Values estimated by a neural network:

Calculations on Y3TaPt12 in P4/mmm with ML-r²SCAN yield a R at λ = 450 nm of 59.7 %.